| formula | space group | functional | refractive index anisotropy (Δn) |
|---|---|---|---|
| Hf2SrHg2O7 | I4/mmm, tetragonal | ML-hybrid DFT (HSE06) | 0.034 |
| CaBa2TeO6 | C2/m, monoclinic | ML-hybrid DFT (HSE06) | 0.011 |
| Ba4SeRuO8 | C2/m | ML-hybrid DFT (HSE06) | 0.126 |
| CuLuS2 | Pnma, orthorhombic | ML-hybrid DFT (HSE06) | 0.124 |
| ScTm3S6 | C2/m, monoclinic | ML-r2SCAN, of the electrons alone, at long wavelengths | 0.061 |
| K2P3 | Fmmm, orthorhombic | ML-r2SCAN and r2SCAN+rVV10 | 0.446 |
| CuY2ErO6 | P1, triclinic | ML-r2SCAN and r2SCAN+rVV10 | 0.305 |
| Sc3Ge5ON9 | Pbcm | ML-DFT (r2SCAN) | 0.071 |